Properties predicted by machine learning for possibly hypothetical materials (not simulated directly).

When N on Se's site in MgSe2 in Pa-3 is calculated with ML-HSE06 hybrid DFT (remark: further charges may be stable), the acceptor level (1-/0) above E<sub>v</sub> is 0.54 eV. We ran ML-HSE06 hybrid DFT on C<sub>Al</sub> in aluminum nitride in P6<sub>3</sub>mc, #186 (remark: further charges may be stable) and found that its acceptor level (1-/0) above E<sub>v</sub> is 4.13 eV. When Sc<sub>Ti</sub> in ordered Zr<sub>0.5</sub>Ti<sub>0.5</sub>O<sub>2</sub> in I4<sub>1</sub>/amd, #141 is calculated with ML-PBE0 (remark: further charges may be stable), the acceptor level (1-/0) above E<sub>v</sub> is 1.06 eV. When interstitial Ta in Ca2TaN3 in C2/c is calculated with ML-HSE06 hybrid DFT (remark: further charges may be stable), the acceptor level (1-/0) above E<sub>v</sub> is 2.60 eV. We ran ML-HSE06 hybrid DFT on N on O's site in MgSiO3 in C2/c (remark: further charges may be stable) and found that its acceptor level (1-/0) above E<sub>v</sub> is 2.52 eV. We ran ML-r2SCAN with HSE06 band edges on O<sub>i</sub> in potassium beryllium phosphate in Pna2<sub>1</sub>, #33 (remark: further charges may be stable) and found that its acceptor level (1-/0) above E<sub>v</sub> is 3.52 eV. When V<sub>Ni</sub> in Be<sub>32</sub>NiTe<sub>32</sub> in R3m, #160 is calculated with ML-DD-RSH-CAM (remark: further charges may be stable), the acceptor level (1-/0) above E<sub>v</sub> is 0.83 eV. We ran ML-r2SCAN with HSE06 band edges on Sn<sub>As</sub> in ZnGa<sub>4</sub>As<sub>4</sub>S in R3m, #160 (remark: further charges may be stable) and found that its acceptor level (1-/0) above E<sub>v</sub> is 0.23 eV. When Y<sub>Ba</sub> in BaSiN<sub>2</sub> in Cmce, #64 is calculated with ML-HSE06 hybrid DFT (remark: further charges may be stable), the acceptor level (1-/0) above E<sub>v</sub> is 3.69 eV. When V<sub>Ag</sub> in chalcopyrite silver gallium telluride is calculated with ML-r2SCAN+rVV10 with HSE06 band edges (remark: further charges may be stable), the acceptor level (1-/0) above E<sub>v</sub> is 0.03 eV. We ran ML-r2SCAN with HSE06 band edges on Nb<sub>Si</sub> in silicon oxide phosphate in R-3, #148 (remark: further charges may be stable) and found that its acceptor level (1-/0) above E<sub>v</sub> is 5.61 eV. We ran ML-HSE06 hybrid DFT on vanadium replacing W in ordered W<sub>0.5</sub>Mo<sub>0.5</sub>Se<sub>2</sub> in P-6m2, #187 (remark: further charges may be stable) and found that its acceptor level (1-/0) above E<sub>v</sub> is 0.17 eV. We ran ML-HSE06 hybrid DFT on S<sub>As</sub> in MgAs<sub>4</sub> in P4<sub>1</sub>2<sub>1</sub>2, #92 (remark: further charges may be stable) and found that its acceptor level (1-/0) above E<sub>v</sub> is 1.31 eV. We ran ML-HSE06 hybrid DFT on Al<sub>Ge</sub> in MgGa<sub>2</sub>GeN<sub>4</sub> in I-42m, #121 (remark: further charges may be stable) and found that its acceptor level (1-/0) above E<sub>v</sub> is 0.50 eV. When N<sub>O</sub> in antimony(III) oxyfluoride in Pnma, #62 is calculated with ML-HSE06 hybrid DFT (remark: further charges may be stable), the acceptor level (1-/0) above E<sub>v</sub> is 0.86 eV. We ran ML-r2SCAN with HSE06 band edges on Mg<sub>Ga</sub> in InGaO<sub>3</sub> in R-3, #148 (remark: further charges may be stable) and found that its acceptor level (1-/0) above E<sub>v</sub> is 0.96 eV. When V<sub>F</sub> in bismuth oxyfluoride in P2<sub>1</sub>/c, #14 is calculated with ML-HSE06 hybrid DFT (remark: further charges may be stable), the acceptor level (1-/0) above E<sub>v</sub> is 3.63 eV. We ran ML-r2SCAN with HSE06 band edges on O<sub>P</sub> in Ca<sub>3</sub>(BO<sub>3</sub>)P in P6<sub>3</sub>/mmc, #194 (remark: further charges may be stable) and found that its acceptor level (1-/0) above E<sub>v</sub> is 2.61 eV. When Li<sub>Zn</sub> in Cu<sub>2</sub>ZnSiTe<sub>2</sub>Sr<sub>2</sub> in C2, #5 is calculated with ML-HSE06 hybrid DFT (remark: further charges may be stable), the acceptor level (1-/0) above E<sub>v</sub> is 0.03 eV. When N<sub>O</sub> in BiIn<sub>2</sub>O<sub>3</sub>F<sub>3</sub> in Pca2<sub>1</sub>, #29 is calculated with ML-r2SCAN with HSE06 band edges (remark: further charges may be stable), the acceptor level (1-/0) above E<sub>v</sub> is 1.31 eV. When F<sub>O</sub> in Ca<sub>3</sub>Al<sub>2</sub>Si<sub>3</sub>O<sub>12</sub> in Ia-3d, #230 is calculated with ML-DD-RSH-CAM (remark: further charges may be stable), the acceptor level (1-/0) above E<sub>v</sub> is 7.86 eV. We ran ML-HSE06 hybrid DFT on Al<sub>Ge</sub> in Hg<sub>2</sub>GeO<sub>4</sub> in Fddd, #70 (remark: further charges may be stable) and found that its acceptor level (1-/0) above E<sub>v</sub> is 0.58 eV. We ran ML-DD-RSH-CAM on La<sub>Ga</sub> in gallium(III) sulfide in Cc, #9 (remark: further charges may be stable) and found that its acceptor level (1-/0) above E<sub>v</sub> is 2.89 eV. When As<sub>S</sub> in copper germanium sulfide in Cc, #9 is calculated with ML-HSE06 hybrid DFT (remark: further charges may be stable), the acceptor level (1-/0) above E<sub>v</sub> is 0.22 eV.